Estimated by a model fitted to DFT

Q: What does ML-predicted HSE06 give for a nearest-neighbor pair of a Sn atom occupying a Si site and Sn substituting for Si in α-quartz SiO2?
A: The fixed-charge binding energy for Sn_Si(0) + Sn_Si(0) + h⁺ → Sn_Si–Sn_Si(+1) is -0.09 eV.

Q: What does ML-predicted HSE06 give for the +2 state of mobile interstitial Ca in SiC (P63mc) (4H)?
A: The migration barrier is 2.48 eV.